Surrogate-model predictions for materials that may not exist (not calculations):

With ML-DFT (r2SCAN), we obtain for K2O [Pn-3m] (remark: without LO-TO splitting) a highest phonon wavenumber at q = 0 (without LO–TO splitting) of 222 1/cm.